ML estimates for possibly hypothetical materials

crystal & symmetry & system & functional & remark & result \\
\hline
vanadium monoboride & I41/amd & - & ML-DFT (r2SCAN) & - & Drude plasma frequency 3.83 eV \\
Gd2CdSe4 & Fd-3m & - & ML-HSE06+D3 & - & high-frequency relative permittivity 6.24 \\
MgAmF5 & C2/c & - & ML-r²SCAN+U & - & hole mass 22.9 m_0 \\
GaSb0.8125As0.1875/GaP0.4375As0.5625 interface, strained to GaAs (001) & - & - & ML-HSE06 + SOC & this method failed a lab check & VBO (GaAs0.1875Sb0.8125 relative to GaAs0.5625P0.4375) 1.10 eV \\
Mn2ReN3 & C2/c & (110) slab & ML-DFT (r2SCAN) & - & surface energy 1.49 J m⁻² \\
C18H18Br2N2O2 & P-1 & - & ML-hybrid DFT (HSE06) & - & predicted E_g 3.58 eV \\
calcium monoaluminate & P21/c & - & ML-DFT (r2SCAN) & - & Tr(κ_L)/3 of the isotopically pure material at 300 K (BTE, r2SCAN functional) 2.66 W/(m·K) \\
Tl2Te3O7 & P-1 & - & ML-r²SCANh & without LO-TO splitting & maximum zone-center phonon frequency (no LO-TO splitting) 774 cm-1 \\
CaHfSe3 & Pnma & - & ML-DFT (r2SCAN) & - & static ε_r 29.5 \\
CuCrAs2S6 & P21/c & - & ML-r²SCAN+rVV10 & - & predicted E_g 1.02 eV \\
amorphous Sr65Si25Al10 oxide & - & - & ML-DFT (r2SCAN) & a learned potential made the glass & predicted E_g (with band tails) 3.72 eV \\
R-3c Ga2O3(01-12) with a Cmcm YGe3(021) overlayer & - & - & ML-r²SCAN+rVV10 & this method failed a lab check & interface separation energy 1.37 J m⁻² \\
Ba2CaPt2Al4 & C2/m & - & ML-r²SCAN+rVV10 & - & bulk modulus B_0 47.1 GPa \\
Na2SrP4O12 & P4/nbm & - & ML-DFT (r2SCAN) & - & static ε_r 6.6 \\
amorphous Sr0.9Hf0.1O1.1 on Si & - & - & ML-r²SCAN with hybrid band edges & a learned potential made the glass; this method failed a lab check & conduction band offset (Sr0.9Hf0.1O1.1 minus Si) 0.92 eV \\
TbCuSn & P63/mmc & - & ML-DFT (r2SCAN) & - & shear modulus 49 GPa \\
P4/mmm K2PtCl4(001)/P3121 AlPO4(10-10) stack & - & - & ML-r²SCAN+rVV10 with HSE06 band edges & - & VBO (K2PtCl4 relative to AlPO4) 5.59 eV \\
Sr3MgHf4O12 & P4/mmm & (101) slab & ML-DFT (r2SCAN) & - & surface energy 1.35 J m⁻² \\
TiPt3/AlN(000-1) & - & - & ML-r²SCAN with HSE06 band edges & this method failed a lab check & E_c − E_F at the interface 2.65 eV \\
interface between Zn(0001) and LiCl(001) (rock salt structure) & - & - & ML-r²SCAN+rVV10 with HSE06 band edges & - & E_c − E_F at the interface 3.94 eV \\
Sr2Zn3AuGa4 & P-4m2 & (112) slab & ML-DFT (r2SCAN) & - & surface energy 0.84 J m⁻² \\
Im-3m Fe(111) with a Cmcm YGe(010) overlayer & - & - & ML-r²SCAN+rVV10 & this method failed a lab check & interface separation energy 2.91 J m⁻² \\
melt-quenched amorphous La2O3-ZrO2-SiO2 (molar ratio 32.5:34.4:33.1) & - & - & ML-DFT (r2SCAN) & a learned potential made the glass & low-frequency dielectric constant 19.2 \\
Ac4Pr2Ga & I4/mmm & - & ML-DFT (r2SCAN) & - & shear modulus 15.9 GPa \\
Cu3AuS2 & P1 & Au and Cu on each other's sites, charge: 0 & ML-DFT (r2SCAN) & - & close anti-site pair energy 0.32 eV \\
melt-quenched amorphous Si0.67Al0.33O1.67N0.11 & - & - & ML-DFT (r2SCAN) & a learned potential made the glass & low-frequency dielectric constant 5.11 \\
Zr5IrIn3 & P63/mcm & (10-10) slab & ML-DFT (r2SCAN) & - & work function φ 4.28 eV \\
interface between Pd(111) and Y2SiO5(001) (X2 oxyorthosilicate structure) & - & - & ML-r²SCAN+rVV10 with HSE06 band edges & - & E_c − E_F at the interface 4.02 eV \\
BaCaMnS3 & Pnma & - & ML-DFT (r2SCAN) & - & static ε_r 11.9 \\
RaAc2Ta2N6 & I4/mmm & - & ML-DFT (r2SCAN) & - & static ε_r 61.8 \\
BaCaMgF6 & P-31c & temp. 300 K & ML-DFT (r2SCAN) & - & lattice thermal conductivity without isotope scattering 2.00 W/(m·K) \\
ZrTi3Co4 & P4/mmm & Ti migration by the vacancy mechanism, path: the easiest & ML-r²SCAN on a learned potential's paths & - & migration energy barrier 1.19 eV \\